Q: What does ML-r2SCAN with HSE06 band edges give for Zr on Y's site in YAgMgF6 [P42nm] (remark: further charges may be stable)?
A: The E$_{c}$ − ε(-1/0) is 0.5 eV.

Task: estimate the ML-HSE06 result for a Se substitutional on N in cation-ordered wurtzite Zn$_{3}$WN$_{4}$ (remark: further charges may be stable).
Answer: E$_{c}$ − ε(-1/0) 0.5 eV

Task: estimate the ML-HSE06 result for F on S's site in Ba4Se3S [Cmmm] (remark: further charges may be stable).
Answer: E$_{c}$ − ε(-1/0) 0.0 eV

Task: estimate the ML-HSE06 result for Sr on Au's site in SrAu2O4 [I41/a] (remark: further charges may be stable).
Answer: E$_{c}$ − ε(-1/0) 2.1 eV

Q: What does ML-HSE06 give for a N substitutional on O in BiLaO$_{3}$ [Pnma] (remark: further charges may be stable)?
A: The E$_{c}$ − ε(-1/0) is 2.7 eV.

Q: What does ML-HSE06 give for a Co substitutional on Mg in MgB$_{2}$O$_{4}$ [C2/c] (remark: further charges may be stable)?
A: The E$_{c}$ − ε(-1/0) is 2.5 eV.

Q: What does ML-HSE06 give for C on P's site in B4P [R-3m] (remark: further charges may be stable)?
A: The E$_{c}$ − ε(-1/0) is 2.3 eV.

Task: estimate the ML-r2SCAN+rVV10 with HSE06 band edges result for interstitial H in Nb3SBr7 [P3m1] (remark: further charges may be stable).
Answer: E$_{c}$ − ε(-1/0) 0.3 eV

Q: What does ML-r2SCAN with HSE06 band edges give for a Ni substitutional on Zn in AgZn$_{2}$GaSe$_{4}$ [I-42m] (remark: further charges may be stable)?
A: The E$_{c}$ − ε(-1/0) is 0.3 eV.

Task: estimate the ML-r2SCAN with HSE06 band edges result for Ru on Si's site in Cu2MgSiSe4 [Pmn21] (remark: further charges may be stable).
Answer: E$_{c}$ − ε(-1/0) 0.9 eV

Q: What does ML-DD-RSH-CAM give for N on S's site in Cu2ZnSiS4 [I-42m] (remark: further charges may be stable)?
A: The E$_{c}$ − ε(-1/0) is 2.1 eV.

Task: estimate the ML-HSE06 result for Rh on Ge's site in SrCaGe [F-43m] (remark: further charges may be stable).
Answer: E$_{c}$ − ε(-1/0) 0.3 eV